Estimates from a network trained on simulations for materials that may not exist.

We ran ML-r2SCAN meta-GGA on TiTaSbO₆ in P1̄, no. 2 and found that its hole mass is 1.7 m_e.

We ran ML-r2SCAN+rVV10 on Ag(111) on Ti-ended TiB2(0001) (aluminium diboride structure) (remark: this method failed a lab check) and found that its work of separation is 3.4 J/m².

When Ge_Zn in Ag₂ZnGeS₄ in I4̄, no. 82 (at the defect's most favorable μ limit) is calculated with ML-r2SCAN with HSE06 band edges (remark: further charges may be stable), the formation energy with Fermi level in mid gap is 0.9 eV.

We ran ML-r2SCAN meta-GGA on CoBiS in Pmn2₁, no. 31 and found that its plasma frequency is 1.2 eV.

We ran ML-r2SCAN meta-GGA on the a-SiO₂/a-HfO₂ heterostructure with a ternary oxide interlayer of 75 cation% Lu and 25 cation% Mg (remark: a learned potential made the glass; this method failed a lab check; the HfO2 is largely crystalline) and found that its threshold shift is -0.26 V.

We ran ML-r2SCAN meta-GGA on Cd₆TiSe₈ in Fm3̄m, no. 225 and found that its hole mass is 0.6 m_e.

We ran ML-r2SCAN+rVV10 on Rh (001) on molybdenum disilicide-structured MoSi₂ (110) (remark: this method failed a lab check) and found that its work of separation is 5.3 J/m².

We ran ML-r2SCAN meta-GGA on Ru3Sb on amorphous Al2O3 with 4.5 O/nm² between them (remark: a learned potential made the glass) and found that its unrelaxed work of separation is 1.7 J/m².